Estimated by a model fitted to DFT

We ran ML-HSE06 on the Li_Hf-C_i pair in monoclinic HfO2 and found that its stabilization energy of the pair in Li_Hf(-3) + C_i(+2) → Li_Hf–C_i(-1) is 3.63 eV.

We ran ML-HSE06 on the Ga_C-F_i pair in 4H-SiC and found that its pair binding energy (Ga_C(+1) + F_i(+1) → Ga_C–F_i(+2)) is 1.43 eV.

When a nearest-neighbor pair of a Na_Al substitution and a N_O substitution in α-Al2O3 (R-3c) is calculated with surrogate HSE06, the energy lowering upon pairing, N_O(+2) + Na_Al(0) → N_O–Na_Al(+2) is 3.77 eV.

We ran ML-estimated r2SCAN on migration of interstitial B in ZrO2 (P21/c) (monoclinic, charge +1) and found that its migration barrier is 1.25 eV.